formula  space group  method  maximum sphere-projected spin moment [μ_B]
CaCo3Pd4O12  Im-3, No. 204  ML-r2SCAN+U  2.24
MnAg6  Cmcm, No. 63  ML-r²SCAN  4.22
Cu(SbF6)F  Imma  ML-r2SCAN+U  0.80
Co2GaB2  Cmmm, No. 65  ML-r²SCAN  0.70